These calculated values have been blurred a little, so none is exact

compound  symmetry  system  functional  remark  result
diamond cubic Si  -  nearest-neighbour pair of C on the Si sublattice and Te substituting for Si  approximate HSE06  -  transition level for +1/0 relative to the VBM 0.59 eV
baddeleyite-type HfO2  -  W_Hf-V_O complex  approximate HSE06  -  ε(+1/0) measured down from the conduction band edge 1.93 eV
4H-SiC  -  C-site N with an adjacent C vacancy in charge state +2, unpaired electrons: 1  approximate HSE06  -  migration barrier (within the (0 0 1) plane) 4.46 eV
β-Ga2O3  -  first-neighbour pair formed by substitutional Li on the Ga site and Zr on the Ga sublattice  approximate HSE06  -  +1/0 thermodynamic level (from VBM) 0.77 eV
baddeleyite (ZrO2)  -  nearest-neighbor pair of an extra, interstitial O atom and Si substituting for Zr  approximate HSE06  -  ε(+1/0) above the valence band maximum 1.11 eV
wurtzite AlN  P63mc  interstitial nitrogen beside scandium on the aluminum site  approximate HSE06  -  binding energy for Sc_Al(0) + N_i(-3) → Sc_Al–N_i(-3) 1.05 eV
cubic BN  -  C_B-V_B complex  approximate HSE06  -  position of the 0/-1 level above the VBM 1.99 eV
zinc-blende GaAs  F-43m  O on As's site next to a vacancy of As  approximate HSE06  O_As–v_As(-2) can rearrange into a lower defect; the host may rearrange around O_As–v_As(-2); O_As–v_As can rearrange into a lower defect; the host may rearrange around O_As(-1); v_As can rearrange into a lower defect  binding energy for E_F pinned at the conduction band's bottom 0.95 eV
diamond (C)  -  1NN complex of interstitial C with substitutional Si on the C site  approximate HSE06  -  ε(+1/0) above the valence band maximum 1.01 eV
rhombohedral perovskite LaAlO3  -  F on O's site next to N on O's site  approximate HSE06  -  binding energy of the +5 complex -0.74 eV
bulk 2H-WS2  -  niobium substituting for tungsten paired with a vacant sulfur site  approximate HSE06  -  binding energy (positive if they attract) (Fermi level at mid-gap) 0.3 eV
SnO2  P42/mnm  titanium migration by the vacancy mechanism, rutile, on Sn's site, paired with a vacancy of Sn, charge -4  approximate r2SCAN  -  migration energy (along [0 0 1]) 3.21 eV
AlAs  F-43m  S atom at an interstitial site in charge state -2, zinc-blende  approximate r2SCAN  -  activation energy for migration (in all three dimensions) 1.63 eV
SrTiO3  I4/mcm  Cl_int carrying total charge +1, tetragonal  approximate r2SCAN  -  diffusion barrier (in all three dimensions) 1.56 eV
HfZrO4  Pc  complex of Al in place of one Hf atom and a La atom occupying a Hf site, an ordered alloy  approximate HSE06  the host may rearrange around Al_Hf–La_Hf(+2); the host may rearrange around Al_Hf–La_Hf(+1)  position of the +2/+1 level above the VBM 0.44 eV
bulk 2H-MoS2  -  Ti on Mo's site  approximate HSE06  -  transition level above valence band (0/-1) 0.31 eV